crystal  space group  theory  589 nm absorption coefficient due to k-conserving transitions [per μm]
monoclinic BaMgMo2O8  C2/m  ML-r2SCAN shifted to the HSE06 gap  0.0
trigonal BaAlBTe2Se2  P3m1  ML-r2SCAN+rVV10 shifted to the HSE06 gap  0.1
monoclinic barium sulphate  P21/c  ML-r2SCAN shifted to the HSE06 gap  0.0
rhombohedral C18H48TiSi4  R3  ML-r2SCAN+rVV10 shifted to the HSE06 gap  0.0